Properties predicted by machine learning for known or invented materials

Calculations on NRh2Zn [#139] with ML-r2SCAN yield a reflectance at a wavelength of 550 nm of 55.0 %.

Calculations on Ti4C2SbAs [#187] with ML-r2SCAN yield a reflectance at a wavelength of 550 nm of 49.1 %.

Calculations on ScZr3Sn4 [#156] with ML-r2SCAN yield a reflectance at a wavelength of 550 nm of 47.5 %.

Calculations on ordered PdIn1.5Al0.5 [#115] with ML-r2SCAN yield a reflectance at a wavelength of 550 nm of 56.4 %.

Calculations on LaHfMg4 [#216] with ML-r2SCAN yield a reflectance at a wavelength of 550 nm of 60.5 %.

Calculations on Eu6V4CrNi9Ag8 [#217] with ML-r2SCAN yield a reflectance at a wavelength of 550 nm of 56.5 %.

With ML-r2SCAN, we obtain for AgZnN [#39] a reflectance at a wavelength of 550 nm of 29.5 %.

Calculations on La2Pt4Cu3Al [#174] with ML-r2SCAN yield a reflectance at a wavelength of 550 nm of 52.2 %.

Calculations on Sr6In2P [P21/c] with ML-r2SCAN yield a reflectance at a wavelength of 550 nm of 44.9 %.

Calculations on Ba4AlSn6Pd8Pt [P-4m2] with ML-r2SCAN yield a reflectance at a wavelength of 550 nm of 57.4 %.

With ML-r2SCAN, we obtain for ScTa3AgIr2W [P-4m2] a reflectance at a wavelength of 550 nm of 53.7 %.

Calculations on TiHfRhCu [Pmmm] with ML-r2SCAN yield a reflectance at a wavelength of 550 nm of 45.5 %.

Calculations on Sc3Ni2Cu2Sn2Si2 [Immm] with ML-r2SCAN yield a reflectance at a wavelength of 550 nm of 49.8 %.

With ML-r2SCAN, we obtain for Mn2Pd5Sn [Pbam] a reflectance at a wavelength of 550 nm of 61.1 %.

With ML-r2SCAN, we obtain for Ru3Si [P42/n] a reflectance at a wavelength of 550 nm of 64.1 %.

With ML-r2SCAN, we obtain for Ca3Ni6RuCo2 [#166] a reflectance at a wavelength of 550 nm of 60.7 %.

Calculations on CaYIn4O8 [R3m] with ML-r2SCAN yield a reflectance at a wavelength of 550 nm of 5.8 %.

Calculations on Ti2AsTe [#160] with ML-r2SCAN yield a reflectance at a wavelength of 550 nm of 39.0 %.

With ML-r2SCAN, we obtain for Rh3PtAl4 [#123] a reflectance at a wavelength of 550 nm of 44.1 %.

Calculations on Hf4ZnTeN [#63] with ML-r2SCAN+rVV10 yield a reflectance at a wavelength of 550 nm of 49.2 %.

Calculations on ScTiCu2As3 [I-4m2] with ML-r2SCAN yield a reflectance at a wavelength of 550 nm of 48.0 %.

With ML-r2SCAN, we obtain for Sr2Rh5B4 [#69] a reflectance at a wavelength of 550 nm of 48.0 %.

Calculations on Ba4YRh3O9 [Pm-3n] with ML-r2SCAN yield a reflectance at a wavelength of 550 nm of 17.8 %.

With ML-r2SCAN+rVV10, we obtain for BaSc5P6 [#12] a reflectance at a wavelength of 550 nm of 36.4 %.